These calculated values have been blurred a little, so none is exact

monoclinic HfO₂, Y at the Hf position neighboring Si at the Hf position (Y_Hf–Si_Hf) by approximate HSE06 (remark: some electrons of Si_Hf–Y_Hf(-3) may be the host's own; some electrons of Si_Hf(-2) may be the host's own) → binding energy (positive if they attract) (Si_Hf(-2) + Y_Hf(-1) → Si_Hf–Y_Hf(-3)) 0.09 eV
zinc-blende SiC, vanadium at the Si position by approximate HSE06 → transition level below conduction band (+1/0) 0.54 eV